Estimates, from a fitted model

ML-estimated characteristic Debye temperature [K]
La(OIr)$_2$ = 286
YTe13 = 161
SrGa = 232
InRu2Yb = 249
Tb$_2$Fe$_5$Ge$_4$ = 352
GeZn$_3$Ru$_2$ = 345
cubic YSiNi$_2$ [Fm-3m] = 357
SrCoSi$_3$ = 439
Rb3InS3 [P21/c] = 172
orthorhombic CaGe$_2$(GaO$_4$)$_2$ [Pnma] = 380
Cs2Mn3Se4 [Ibam] = 163
InS$_3$ = 220
CuBiSiO = 192
Y$_7$Te$_{16}$Co$_2$ = 210
Li$_3$Mg$_3$CoAs$_4$ = 334
La$_7$Ag$_3$ = 147
LuTlPt4 [F-43m] = 213
Nb$_2$Cr$_{2.08}$Si$_{1.92}$ = 511
KCa$_4$Bi$_3$O$_9$ = 285
Al20Cr2Nd = 453
LaNi$_2$Ga$_9$ = 307
Cu$_{2.92}$Ag$_{0.08}$SbSe$_4$ = 235
ZrNbNi = 278
Ba$_{0.4}$Ag$_{0.6}$AsO$_3$ = 294
LiPMn = 406
LaNiPB = 398
Cr$_2$AgGaBO$_9$F = 341
Cu$_5$Au$_8$ = 212
Pb$_{0.1}$Sn$_{0.9}$Se$_{0.06}$Te$_{0.94}$ = 194
ScCr$_2$Ge$_4$ = 400
LiPd$_2$Sb = 216
trigonal Hg$_3$Sb$_{1.99}$Te$_{0.01}$ [P-3m1] = 107